# ML estimates for materials that may not exist (not calculations)

ML-r2SCAN+rVV10 with HSE06 band edges predicts that Fm-3m SrCl2(111) on I4/mmm Ba2ZrO4(001) has a valence offset (film less substrate) of -2.37 eV.

ML-r2SCAN+rVV10 with HSE06 band edges predicts that P4/nmm AgLaOS(001) on Pa-3 PtP2(100) has a valence offset (film less substrate) of -0.04 eV.

ML-r2SCAN+rVV10 with HSE06 band edges predicts that a cubic C(100)/rhombohedral RbHoS₂(0001) heterostructure (remark: 4f levels left out) has a valence offset (film less substrate) of -1.82 eV.

ML-r2SCAN+rVV10 with HSE06 band edges gives a hexagonal WSe₂(0001)/hexagonal AlN(101̄0) heterostructure, fit 2 a valence offset (film less substrate) of 1.46 eV.

ML-r2SCAN+rVV10 with HSE06 band edges predicts that P63mc AlN(11-20) on Fm-3m BaS(100) has a valence offset (film less substrate) of -0.45 eV.

ML-r2SCAN+rVV10 with HSE06 band edges predicts that an orthorhombic RuSb₂(010)/fluorite CaF₂(110) heterostructure has a valence offset (film less substrate) of 4.16 eV.

ML-r2SCAN+rVV10 with HSE06 band edges gives a cubic NaF(100)/kesterite Cu₂ZnSnS₄(100) heterostructure a valence offset (film less substrate) of -1.93 eV.

ML-r2SCAN+rVV10 with HSE06 band edges predicts that Fm-3m KBr(100) on Pbam PbZrO3(001) has a valence offset (film less substrate) of -0.53 eV.